About these data: all values are estimated by a machine-learned model of the named method and are neither calculated nor measured. Some random noise has been added.

Based on ML-DFT-HSE06, the binding energy Eb for neutral pair from neutral constituents (positive if bound) for a nearest-neighbor Ag_i–B_i pair in fluorite cerium dioxide is estimated at about 0.9 eV.
[ML-DFT-r2SCAN] The film-substrate work of separation (including relaxation, with the impurity remaining on the surface where it is more stable) for the interface between Pb(001) and TaSi2(11-21) containing 13.0 atoms/nm² of chlorine (remark: not checked against measurements) is 0.9 J m-2.
Property: energy of segregation (dopant at the optimal interface site minus dopant in the semiconductor); system: a single selenium atom replacing Si at the NiP/Si(110) interface (remark: an idealized interface); ML-DFT-r2SCAN value: -1.92 eV.
For the complex binding energy (neutral pair from neutral constituents, energy released on pairing) for the complex formed by Ni in an interstitial position and a Ca substitutional on Si (Ni(i)–Ca(Si)) in sinoite (disilicon dinitride oxide), the ML-DFT-HSE06 value is 6.32 eV.
The bulk-to-interface transfer energy (dopant energy at the best interface site minus that in the semiconductor) obtained with ML-DFT-r2SCAN for an interstitial copper atom at the Si(110) face beneath a layer of ZrSi2 (C49) (remark: an idealized interface) is -1.8 eV.
In this work, the segregation energy (best interface site versus semiconductor bulk, negative values favour pile-up) for tellurium substituting for Si at the junction of PtGe2 (CaCl2 type) and Si(110) (remark: an idealized interface) at the ML-DFT-r2SCAN level is -1.7 eV.
The entry for a vacancy whose nearest neighbours include one B and one S in α-Ge records the ML-DFT-HSE06 overall cluster binding energy (all species neutral, positive when more stable than the fully separated parts) as 2.9 eV.
Turning to Se on O's site next to interstitial Au in α-quartz SiO2 (P3221), the ML-DFT-HSE06 binding energy (positive if they attract) (between neutral defects) amounts to 0.3 eV.
For the interstitial-to-cluster binding energy of germanium containing one oxygen atom in an interstitial position attached to a cluster of two Si substituted next to a vacancy (remark: all defects neutral), ML-DFT-HSE06 yields 3.5 eV.
Within ML-DFT-r2SCAN, the relaxed separation work for Sb(0001) on Nb-terminated NbB2(0001) with a sheet density of 3.7e14 hydrogen atoms per cm² where the two meet (remark: not checked against measurements) comes to 1.3 J m-2.
ML-DFT-HSE06 complex binding energy (neutral pair from neutral constituents, positive if bound) for antimony substituting for silicon adjacent to antimony substituting for germanium in zincblende Si0.5Ge0.5 (chemically ordered alloy): 0.21 eV.
